# Properties predicted by machine learning for materials that may not exist (not calculations)

Q: What does ML-r²SCAN+D3 give for amorphous Ge13Sb6S81 (remark: a learned potential made the glass)?
A: The estimated bandgap without tail states is 2.2 eV.

Task: estimate the ML-r²SCAN+rVV10 with HSE06 band edges result for Pd(001) bonded to BeO(11−20).
Answer: n-SBH 5.6 eV

Q: What does ML-r²SCAN give for NaInAl2Te4 (space group #97)?
A: The effective mass of electrons is 0.4 m0.

Q: What does ML-r²SCAN with HSE06 band edges give for a Sc5Sn3/Ge(100) Schottky contact (remark: this method failed a lab check)?
A: The n-SBH is 0.3 eV.

Task: estimate the ML-r²SCAN with HSE06 band edges result for a Ga_i center in GaSc2N3 (space group #164) (remark: further charges may be stable).
Answer: (+1/0) donor level above the valence band 2.0 eV

Task: estimate the ML-r²SCAN result for Nb at infinite dilution in iridium (space group #225).
Answer: solution energy E_sol (elemental solute reference) -2.2 eV

Q: What does ML-r²SCAN+U give for a V_O^{0} center in Zn3NiO4 (space group #221) (O-rich)?
A: The formation enthalpy is 4.2 eV.

Task: estimate the ML-r²SCAN result for the (112) SrHo2FeS5 surface (space group #140) (remark: 4f levels left out).
Answer: ionization potential 4.9 eV